Within ML-r2SCAN, a neutral Li vacancy in LiCdAs (F-43m) (Li-rich) is found to have a ΔE_f of 1.59 eV.
Within ML-r2SCAN, cubic ordered Ba2SrZn3Te0.5Se0.5S3 (Fm-3m) is found to have a r2SCAN electronic dielectric constant of 6.48.
Within ML-r2SCAN, cubic Lu3InAs4 (Pm-3m) is found to have a predicted E_g of 0.00 eV.
cubic Ca3BiN(110) on cubic CoSi(100) was studied in ML-r2SCAN+rVV10 (remark: this method failed a lab check), where its ideal work of separation equals 1.60 J m⁻².